Properties predicted by machine learning

| Formula | Theory | Remark | Reversible work per unit area to separate the interface into two free surfaces [J/m²] |
|---|---|---|---|
| Ga(010) on top of C54-structured TiSi2(111) | ML-r²SCAN+rVV10 | this method failed a lab check | 1.74 |